| Crystal | Symmetry | Method | Estimated E_gap [eV] |
|---|---|---|---|
| Cs3PbBr2F6 | C2/m | ML-HSE06 | 1.42 |
| MnGe13Si17P | No. 6 | ML-HSE06 | 0.16 |
| C14H23NTe2 | No. 2 | ML-HSE06 | 2.69 |
| Na2H2PbCl6 | C2/m | ML-HSE06 | 5.07 |